Properties predicted by machine learning.

A lithium-on-magnesium substitution in Mg2SbN3 (Cmc21, No. 36) was studied in ML-r2SCAN with HSE06 band edges (remark: further charges may be stable), where its transition level above valence band (+1/0) equals 0.47 eV.

Within ML-r2SCAN+rVV10 with HSE06 band edges, Fm-3m ScS(100) on P-3m1 SrZn2P2(0001) (remark: this method failed a lab check) is found to have an electron barrier of 0.36 eV.

Within ML-r2SCAN+rVV10 with HSE06 band edges, the ZrSiSe/1L MoSSe (Se side down) contact (remark: this method failed a lab check) is found to have an electron barrier of 1.35 eV.

Within ML-r2SCAN+rVV10, amorphous GeSbSe (atomic ratio Ge:Sb:Se = 29:14:57) (remark: a learned potential made the glass) is found to have a Young's modulus of 20.2 GPa.